# Machine-learning estimates for real and hypothetical materials (not first-principles results)

Ti₅Hf₃N₈ (R-3m, #166) was studied in ML-r²SCAN, where its lowest volume plasmon energy E_p equals 3.6 eV.
Within ML-r²SCAN, LaMg₅Ga₂ (Immm, #71) is found to have a lowest volume plasmon energy E_p of 11.9 eV.
Sc₄TaCu₂Zn (R-3m, #166) was studied in ML-r²SCAN, where its lowest volume plasmon energy E_p equals 13.7 eV.
Y₆Sb₂TeS₃ (C2/m, #12) was studied in ML-r²SCAN, where its lowest volume plasmon energy E_p equals 16.5 eV.
PtRhTe₃ (R-3m, #166) was studied in ML-r2SCAN+rVV10, where its lowest volume plasmon energy E_p equals 19.0 eV.
Within ML-r²SCAN, Tb₃Ho₃Fe₁₃Pt₃ (P3m1, #156) is found to have a lowest volume plasmon energy E_p of 13.6 eV.
Within ML-r²SCAN, ZrPtP (P-6m2, #187) is found to have a lowest volume plasmon energy E_p of 18.4 eV.
Hf5In5Ga4Ru6 (C2/c) was studied in ML-r²SCAN, where its lowest volume plasmon energy E_p equals 15.7 eV.
Nb4Co15Ir6 (P63/mmc) was studied in ML-r²SCAN, where its lowest volume plasmon energy E_p equals 17.0 eV.
LaPdAuSn (Cmcm, #63) was studied in ML-r²SCAN, where its lowest volume plasmon energy E_p equals 12.0 eV.
Mg₃Cu₄Ge₂Si₂ (Immm, #71) was studied in ML-r²SCAN, where its lowest volume plasmon energy E_p equals 16.1 eV.
Ba₂Y₃Zn₆ (P-62m, #189) was studied in ML-r²SCAN, where its lowest volume plasmon energy E_p equals 11.0 eV.
Within ML-r²SCAN, CePdHg (P-62m, #189) is found to have a lowest volume plasmon energy E_p of 11.1 eV.
Sr3Sc27GeSbPd10 (Cm) was studied in ML-r²SCAN, where its lowest volume plasmon energy E_p equals 12.2 eV.
AlTaRu2 (Fm-3m) was studied in ML-r²SCAN, where its lowest volume plasmon energy E_p equals 20.1 eV.
Ba₂MnAl₁₈Cr₃ (P-31m, #162) was studied in ML-r²SCAN, where its lowest volume plasmon energy E_p equals 13.9 eV.
Si2TiP (P4/mmm) was studied in ML-r²SCAN, where its lowest volume plasmon energy E_p equals 20.0 eV.
CaAuSe (P-6m2, #187) was studied in ML-r²SCAN, where its lowest volume plasmon energy E_p equals 6.5 eV.
Within ML-r²SCAN, Ca4ZnGa2 (R-3m) is found to have a lowest volume plasmon energy E_p of 11.1 eV.
MgHfInSn (C2/m, #12) was studied in ML-r²SCAN, where its lowest volume plasmon energy E_p equals 13.7 eV.
Within ML-r2SCAN+rVV10, TiMnS₃O (P2₁/m, #11) is found to have a lowest volume plasmon energy E_p of 15.6 eV.
Within ML-r²SCAN, ScPt₂Mg₂ (P2₁/m, #11) is found to have a lowest volume plasmon energy E_p of 11.8 eV.
YIrPdAl₂ (I-4m2, #119) was studied in ML-r²SCAN, where its lowest volume plasmon energy E_p equals 15.1 eV.
NdOs4P12 (Im-3) was studied in ML-r²SCAN, where its lowest volume plasmon energy E_p equals 21.2 eV.
Mg4Au2Ag (R-3m) was studied in ML-r²SCAN, where its lowest volume plasmon energy E_p equals 9.0 eV.
Within ML-r²SCAN, HfTa₂Nb₁₆GaCo₆ (P1, #1) is found to have a lowest volume plasmon energy E_p of 19.3 eV.
Within ML-r²SCAN, AuOs₂Np₉ (I4₁/amd, #141) is found to have a lowest volume plasmon energy E_p of 14.3 eV.
Within ML-r2SCAN+rVV10, Ba3TiSn2Bi4Sb2 (R3m) is found to have a lowest volume plasmon energy E_p of 11.5 eV.
Y₄Zn₂Sn₃Au₁₀ (P6₃/mcm, #193) was studied in ML-r²SCAN, where its lowest volume plasmon energy E_p equals 11.9 eV.
MgTi₂Pd₂ (Pnma, #62) was studied in ML-r²SCAN, where its lowest volume plasmon energy E_p equals 11.7 eV.
CaSb5Ag3 (P63/mcm) was studied in ML-r²SCAN, where its lowest volume plasmon energy E_p equals 13.0 eV.
MoRuRhPd (Pmmm, #47) was studied in ML-r²SCAN, where its lowest volume plasmon energy E_p equals 9.4 eV.